These calculated values have been blurred a little, so none is exact

Compound, System, Method, Remark, Result
YF3, "H on interstitial sites [+1], orthorhombic", approximate HSE06, -, migration energy (within the (0 1 0) plane) 0.41 eV
4H-SiC, nearest-neighbor pair of a vacancy on the silicon site and germanium on the silicon site, approximate HSE06, Ge_Si–v_Si(+1) can rearrange into a lower defect; Ge_Si–v_Si(0) can rearrange into a lower defect; Ge_Si–v_Si can rearrange into a lower defect; at or just beyond a band edge in HSE06, transition level above valence band (+1/0) 0.11 eV